Estimated by a model fitted to DFT

trigonal Ta2N (10-10)/orthorhombic NiB (110) by surrogate r²SCAN+rVV10 -> work of separation per unit area 3.7 J/m^2
Fddd TiGe2(111) on I41/amd Mo2N(100) by surrogate r²SCAN+rVV10 -> work of separation per unit area 2.7 J/m^2
V(110) on RuO2(101) (rutile structure) by surrogate r²SCAN+rVV10 (remark: this method has passed no lab check, and failed one on pairs that react) -> interface separation energy 5.8 J/m^2
CuPd (110) on scheelite-structured PbWO4 (001) by surrogate r²SCAN+rVV10 (remark: this method failed a lab check: a work of adhesion's change between two substrates) -> interface separation energy 0.9 J/m^2
tetragonal IrO2 (100)/rhombohedral LaAlO3 (01-12) by surrogate r²SCAN+rVV10 (remark: this method failed a lab check: work of separation) -> work of separation per unit area 1.45 J/m^2
cubic Ta3Al2C (110)/cubic ZrO2 (110) by surrogate r²SCAN+rVV10 (remark: this method failed a lab check: work of separation) -> work of separation per unit area 2.4 J/m^2
Pm-3m VRh3(110) on R-3m Y2C(0001) by surrogate r²SCAN+rVV10 -> work of separation per unit area 3.68 J/m^2
hexagonal Pd2Si (0001)/tetragonal NiF2 (110) by surrogate r²SCAN+rVV10 (remark: this method failed a lab check: work of separation) -> work of separation per unit area 0.89 J/m^2
cubic CdS (110)/orthorhombic SrSnO3 (001) by surrogate r²SCAN+rVV10 -> work of separation per unit area 1.3 J/m^2
hexagonal MoP (10-11)/orthorhombic MoGe2 (001) by surrogate r²SCAN+rVV10 -> work of separation per unit area 3.51 J/m^2
P6/mmm ScB2(11-20) on P6/mmm SrAg5(10-10) by surrogate r²SCAN+rVV10 -> work of separation per unit area 2.5 J/m^2
cubic ZrC (100)/orthorhombic ZnGeN2 (100) by surrogate r²SCAN+rVV10 (remark: this method failed a lab check: work of separation) -> work of separation per unit area 2.06 J/m^2
tetragonal CrO2 (101)/hexagonal SrPd5 (10-10) by surrogate r²SCAN+rVV10 -> work of separation per unit area 2.26 J/m^2
P4/mmm Sr2Nb5O9(001) on P4/mmm TiAl(110) by surrogate r²SCAN+rVV10 -> work of separation per unit area 2.19 J/m^2
tetragonal W5Si3 (101)/cubic PrCd (111) by surrogate r²SCAN+rVV10 -> work of separation per unit area 3.08 J/m^2
Fm-3m Rb2TeCl6(111) on P-3m1 CaCd2P2(0001) by surrogate r²SCAN+rVV10 -> work of separation per unit area 0.44 J/m^2